Properties predicted by machine learning (not first-principles results).

According to an ML model of the study of adsorption in HSE06+D4 (starting from r2SCAN's structures), the (100) surface of Ti2VMn5B2 in P4/mbm has an adsorption energy of O by HSE06+D4 of -2.62 eV.